Machine-learning estimates, not calculations

1. zinc-blende ZnS [No. 216], Li$_{\mathrm{i}}$–Na$_{\mathrm{Zn}}$ complex: ML-HSE binding energy E$_b$ (positive if bound) for (Na$_{\mathrm{Zn}}$–Li$_{\mathrm{i}}$)$^{0}$ formed from Na$_{\mathrm{Zn}}^{-}$ + Li$_{\mathrm{i}}^{+}$ 0.68 eV
2. 4H-SiC, F$_{\mathrm{i}}$–B$_{\mathrm{Si}}$ complex: ML-HSE binding energy E$_b$ (positive if bound) for Fermi energy at mid-gap 0.66 eV
3. bixbyite In$_2$O$_3$, Zn$_{\mathrm{In}}$–Te$_{\mathrm{O}}$ complex: ML-HSE binding energy E$_b$ (positive if bound) for Fermi level at the host's own trapped hole's level 2.79 eV
4. 2H-WS$_2$, Sb$_{\mathrm{W}}$–C$_{\mathrm{S}}$ complex: ML-estimated HSE binding energy E$_b$ (positive if bound) for Fermi energy at the valence band edge 0.3 eV